| crystal | functional | unrelaxed separation energy per unit area [J/m^2] |
|---|---|---|
| HfS₂ monolayer on a Rh(110) electrode | ML-r2SCAN+rVV10 | 2.1 |
| phosphorene monolayer on a TaSe₂ electrode | ML-r2SCAN+rVV10 | 0.3 |
| GaTe monolayer on a W(100) electrode | ML-r2SCAN+rVV10 | 3.9 |
| monolayer WSSe (Se side down) on TiN(100) | ML-r2SCAN+rVV10 | 0.6 |
| WSi₂N₄ monolayer on a VN(100) electrode | ML-r2SCAN+rVV10 | 0.4 |
| monolayer SnS2 on Al(100) | ML-r2SCAN+rVV10 | 7.5 |
| PtS₂ monolayer on a Nb₂CS₂ electrode | ML-r2SCAN+rVV10 | 0.3 |
| MoTe₂ monolayer on a TiSe₂ electrode | ML-r2SCAN+rVV10 | 0.3 |
| GeS monolayer on a Ti₂CCl₂ electrode | ML-r2SCAN+rVV10 | 0.2 |
| monolayer BiOI on PdTe2 | ML-r2SCAN+rVV10 | 0.2 |
| monolayer WSSe (S side down) on HfN(100) | ML-r2SCAN+rVV10 | 1.4 |
| WSe₂ monolayer on an Au(100) electrode | ML-r2SCAN+rVV10 | 0.7 |